Learned estimates of DFT results (not simulated directly)

When amorphous Zr59Ba30B11 oxide is calculated with ML-r2SCAN+rVV10 (remark: a learned potential made the glass), the elastic modulus (E) is 79 GPa.
We ran ML-r2SCAN with HSE06 band edges on the AlGaN2(10-10)/ScPd interface (remark: this method failed a lab check) and found that its electron barrier height is 1.51 eV.
When NiMoO3 [R3] is calculated with ML-r2SCAN+U, the shear modulus is 81 GPa.
When a dilute solid solution of copper in Pt is calculated with ML-r2SCAN, the heat of solution ΔH_sol from the pure element is -0.45 eV.
We ran ML-r2SCAN on CaPtSi2 [Cmcm] and found that its intrinsic resistivity at 300 K is 21.9 μΩ-cm.
We ran ML-r2SCAN on a learned potential's paths on V_Ni migration in NiPd4Ag [P4/mmm] (path: the easiest) and found that its diffusion energy barrier is 1.23 eV.
We ran ML-r2SCAN+rVV10 on TlFe2AlSe4 [I-4] and found that its estimated VBM–CBM gap is 0.54 eV.
When RbLiN2O6 [C2/c] is calculated with ML-r2SCAN, the effective mass of electrons is 4.4 m₀.
When SnMoNiZn3 [P3m1] is calculated with ML-HSE06, the estimated VBM–CBM gap is 0.00 eV.
We ran ML-r2SCAN on the (013) surface plane of Ag2MgAlF7 [Imma] and found that its E_surf is 0.68 J m-2.
We ran ML-PBEsol + spin-orbit coupling on Pb3Se4 [R-3m] and found that its intrinsic resistivity at 300 K is 95 μΩ-cm.
When NaAg2RuF8 [P2/m] is calculated with ML-HSE06, the high-frequency dielectric constant is 4.07.
When La on Ca's site in CaSiP2 [Fdd2] is calculated with ML-HSE06 (remark: further charges may be stable), the transition level ε(1+/0) measured from the VBM is 1.81 eV.
When the O self-interstitial (O_i) in Gd3Tl3AgB9O20 [I4/m] (at the allowed chemical potentials that minimize its formation energy) is calculated with ML-r2SCAN with HSE06 band edges (remark: further charges may be stable), the formation energy for E_F in the middle of the band gap is 0.92 eV.
We ran ML-r2SCAN+rVV10 with HSE06 band edges on O vacancy in Pb3O2(SO4) [Cmcm] (remark: further charges may be stable) and found that its transition level ε(1+/0) measured from the VBM is 1.84 eV.
When the (01-12) surface of Ba4Ag3As20 [R3c] is calculated with ML-r2SCAN, the E_surf is 0.38 J m-2.